PbTiO3 (Pbcm) was studied in ML-HSE06, where its predicted band gap equals 3.91 eV.

monoclinic Ba5Si2Sb6 (C2/c) was studied in ML-HSE06, where its predicted band gap equals 0.66 eV.

Within ML-HSE06, Cu3TaTe4 (P3m1) is found to have a predicted band gap of 1.10 eV.

monoclinic ordered In0.5Al0.5Se (C2/c) was studied in ML-HSE06, where its predicted band gap equals 0.88 eV.

rhombohedral sodium metavanadate (R3c) was studied in ML-HSE06, where its predicted band gap equals 3.59 eV.

Within ML-HSE06, monoclinic SrAl2H8 (C2/m) is found to have a predicted band gap of 4.67 eV.

Within ML-HSE06, orthorhombic Y3ScSe6 (Pnnm) is found to have a predicted band gap of 1.01 eV.

Within ML-HSE06, BaSi7N10 (Pc) is found to have a predicted band gap of 5.34 eV.

Within ML-HSE06, NbTaSe4 (Pca21) is found to have a predicted band gap of 0.00 eV.

Within ML-HSE06, monoclinic Ba2Ca2CePd3O12 (C2/m) is found to have a predicted band gap of 2.57 eV.

triclinic Ba2In9Ga2As11 (P-1) was studied in ML-DD-RSH-CAM with spin-orbit coupling, where its predicted band gap equals 0.56 eV.

Within ML-PBE0, tetragonal BaMgS2O8 (P-4n2) is found to have a predicted band gap of 8.22 eV.

Within ML-HSE06, monoclinic CuNbS6 (Cc) is found to have a predicted band gap of 1.95 eV.

Within ML-HSE06, orthorhombic Ba2LuAu3O7 (Pmmm) is found to have a predicted band gap of 0.00 eV.

Within ML-HSE06, monoclinic Hf3Ni2Pd2Sb4 (Pm) is found to have a predicted band gap of 0.00 eV.

monoclinic C8H20InF6Nb4P (C2/m) was studied in ML-HSE06, where its predicted band gap equals 2.16 eV.

tetragonal Ba2YAuO4 (P4/mmm) was studied in ML-HSE06, where its predicted band gap equals 3.48 eV.

LiSbTe2 (C2/c) was studied in ML-HSE06, where its predicted band gap equals 0.57 eV.

Within ML-HSE06, orthorhombic Sn16O31Se (I2_12_12_1) is found to have a predicted band gap of 1.75 eV.

Within ML-HSE06, rhombohedral Cs4(CN)I3 (R3m) is found to have a predicted band gap of 5.21 eV.

Within ML-HSE06, orthorhombic strontium gallate (Ama2) is found to have a predicted band gap of 4.68 eV.

Within ML-HSE06 with spin-orbit coupling, TaVO5 (Cmcm) is found to have a predicted band gap of 3.56 eV.

rhombohedral BaLiHfTa3GeO12 (R3m) was studied in ML-G0W0 with spin-orbit coupling, where its predicted band gap equals 4.03 eV.

Within ML-HSE06, Rb2Mo3O9(SeO3) (R3m) is found to have a predicted band gap of 3.83 eV.